# Approximate values from a learned model for real and hypothetical materials (not calculations)

Rh2Ni (Cmcm) was studied in ML-r²SCAN, quasi-harmonic to first order, where its αV/3 at 300 K (r2SCAN) equals 10 ppm/K. Within ML-r²SCAN, quasi-harmonic to first order, Nb₂Sr₃O₈ (R3̄) is found to have an αV/3 at 300 K (r2SCAN) of 9 ppm/K. Within ML-r²SCAN, quasi-harmonic to first order, Cu₃Ga₃Zn₃Ti₂Mg (P4/mmm) is found to have an αV/3 at 300 K (r2SCAN) of 16 ppm/K. Within ML-r²SCAN, quasi-harmonic to first order, Hf₂O₃Te (Pcca) is found to have an αV/3 at 300 K (r2SCAN) of 8 ppm/K. Within ML-r²SCAN, quasi-harmonic to first order, Zr₂Sc₄C₅ (C2/m) is found to have an αV/3 at 300 K (r2SCAN) of 7 ppm/K. Within ML-r²SCAN, Zr4C3 (Pm-3m) is found to have an average linear thermal expansion coefficient at 300 K of 5 ppm/K. Tl₂Nb₂MgO₇ (Fd3̄m) was studied in ML-r²SCAN, quasi-harmonic to first order, where its αV/3 at 300 K (r2SCAN) equals 13 ppm/K. Within ML-r²SCAN+U, Mn₆SrO₁₁ (R3) is found to have an average linear thermal expansion coefficient at 300 K of 9 ppm/K. CuVO3 (R-3) was studied in ML-r²SCAN, where its average linear thermal expansion coefficient at 300 K equals 14 ppm/K. Pb₂ZrO₆ (Cmmm) was studied in ML-r²SCAN, quasi-harmonic to first order, where its αV/3 at 300 K (r2SCAN) equals 4 ppm/K. Within ML-r²SCAN, quasi-harmonic to first order, ZnTa₁₃C₁₄ (R3̄) is found to have an αV/3 at 300 K (r2SCAN) of 6 ppm/K. Bi₆Mo₅ (Cmmm) was studied in ML-r²SCAN, quasi-harmonic to first order, where its αV/3 at 300 K (r2SCAN) equals 14 ppm/K. Within ML-r²SCAN, GeS₂O₈ (C2/c) is found to have an average linear thermal expansion coefficient at 300 K of 22 ppm/K. K₃RbPO₃N (P2₁3) was studied in ML-r²SCAN, quasi-harmonic to first order, where its αV/3 at 300 K (r2SCAN) equals 25 ppm/K. Within ML-r²SCAN, quasi-harmonic to first order, InCo₂Sc₆ (Immm) is found to have an αV/3 at 300 K (r2SCAN) of 11 ppm/K. LaTh2B6C42 (F-43m) was studied in ML-r²SCAN, quasi-harmonic to first order, where its αV/3 at 300 K (r2SCAN) equals 2 ppm/K. V5Ge3C (P63/mcm) was studied in ML-r²SCAN, where its average linear thermal expansion coefficient at 300 K equals 9 ppm/K. Within ML-r²SCAN, quasi-harmonic to first order, Ta₁₁BiY₄O₃₆ (P1̄) is found to have an αV/3 at 300 K (r2SCAN) of 5 ppm/K. Within ML-r²SCAN, Ta4Co9B6C2 (P2/m) is found to have an average linear thermal expansion coefficient at 300 K of 7 ppm/K. Within ML-r²SCAN, quasi-harmonic to first order, In₄Ga₃Mn₂ (P3̄m1) is found to have an αV/3 at 300 K (r2SCAN) of 23 ppm/K. BaSrTiO4 (I4/mmm) was studied in ML-r²SCAN, quasi-harmonic to first order, where its αV/3 at 300 K (r2SCAN) equals 12 ppm/K. Within ML-r²SCAN, quasi-harmonic to first order, IrCeSiN (P4/nmm) is found to have an αV/3 at 300 K (r2SCAN) of 7 ppm/K. Within ML-r²SCAN, quasi-harmonic to first order, RbHfZnAsF10 (P4/mmm) is found to have an αV/3 at 300 K (r2SCAN) of 19 ppm/K. AlRuLu₂ (P4/mmm) was studied in ML-r²SCAN, quasi-harmonic to first order, where its αV/3 at 300 K (r2SCAN) equals 9 ppm/K.